Surrogate-model predictions

Calculations on tetragonal TiAl3(001)/cubic ZnGa2O4(100) with ML-r2SCAN+rVV10 (remark: this method failed a lab check: work of separation) yield a work of separation of 3 J/m².
With ML-r2SCAN+rVV10, we obtain for tetragonal AgLaOS(001)/cubic SrF2(111) a work of separation of 0.4 J/m².
With ML-r2SCAN+rVV10, we obtain for P-62m TaN(10-10) on R-3m Bi(0001) a work of separation of 1.5 J/m².
With ML-r2SCAN+rVV10, we obtain for cubic YMg(110)/chalcopyrite CuBS2(101) (remark: this method failed a lab check: work of separation) a work of separation of 2.3 J/m².